Surrogate-model predictions

Calculations on a complex of Ta at a Ge site and a H atom at an interstitial site in Ge-I with ML-HSE06 yield a binding energy when E_F lies at the conduction band's bottom of 1 eV.

With surrogate HSE06, we obtain for the Nb_Hf-Zr_Hf pair in monoclinic HfO2 a pair binding energy at total charge 0 of 0 eV.

With surrogate HSE06, we obtain for Na at an interstitial site directly beside Ga at a site normally held by Zr in monoclinic ZrO2 a binding energy at E_F = mid-gap of 0.83 eV.

With ML-estimated HSE06, we obtain for a complex of copper replacing a silicon atom and an extra, interstitial lithium atom in zircon-type ZrSiO4 a binding energy for Cu_Si(0) + Li_i(+1) → Cu_Si–Li_i(+1) of 0.6 eV.

Calculations on a complex of Li on the Al sublattice and the O vacancy at nearest-neighbour separation in theta-Al2O3 with estimated HSE06 yield a binding energy of the complex formed via Li_Al(0) + v_O(+2) → Li_Al–v_O(+2) of 1.17 eV.

With estimated HSE06, we obtain for the nearest-neighbour pair of S substituting for C and As at a site normally held by Si in 3C-SiC an energy lowering upon pairing, As_Si(+1) + S_C(+2) + 2 e⁻ → As_Si–S_C(+1) of -0.1 eV.

With ML-HSE06, we obtain for a vacancy of Zr next to interstitial O in HfZrO4 (Pc) (an ordered alloy) a complex binding energy for total charge -6 of -0.12 eV.

Calculations on the C-on-O substitution as a nearest neighbour of an extra Ni atom between lattice sites in cubic Sc2O3 with ML-predicted HSE06 yield a binding energy, neutral complex from neutral partners of 2.05 eV.

Calculations on Ca in place of one Ga atom next to Sn in place of one Ga atom in InGaZnO4 (P2/m) (an ordered alloy) with surrogate HSE06 yield an energy gain upon Ca_Ga(-1) + Sn_Ga(+1) → Ca_Ga–Sn_Ga(0) of 0.41 eV.

Calculations on the first-neighbour pair formed by an empty O lattice site and the V_O defect in rock-salt MgO with ML-predicted HSE06 yield a pair binding energy (v_O(+2) + v_O(+2) → v_O–v_O(+4)) of -1.38 eV.

Calculations on the nearest-neighbour configuration of a vacancy left by a missing Ge atom and Nb occupying one Si site in zinc-blende SiGe (an ordered alloy) with ML-estimated HSE06 yield a binding energy of the complex formed via Nb_Si(0) + v_Ge(-1) → Nb_Si–v_Ge(-1) of 1.89 eV.

With estimated hybrid DFT (HSE06), we obtain for C on Si's site next to interstitial vanadium (V, which isn't a vacancy) in diamond cubic Si (Fd-3m) a binding energy (positive if they attract) (C_Si(0) + vanadium_i(+1) → C_Si–vanadium_i(+1)) of 0.08 eV.

With ML-predicted HSE06, we obtain for a single N interstitial and Ta on the Ga sublattice on neighbouring sites in wurtzite GaN (P63mc) a neutral binding energy of 2.24 eV.

Calculations on substitutional C on the La sublattice next to F in place of one O atom in hexagonal La2O3 with ML-HSE06 yield an energy released by the reaction C_La(-5) + F_O(-1) → C_La–F_O(-6) of 1.08 eV.

With estimated HSE06, we obtain for the Sr_Ga-K_i complex in zinc-blende GaAs a binding energy for E_F pinned at the conduction band's bottom of 0.48 eV.

Calculations on a single Al vacancy as a nearest neighbour of As substituting for N in 2H-AlN with ML-HSE06 yield a binding energy for As_N(+1) + v_Al(0) → As_N–v_Al(+1) of 5.39 eV.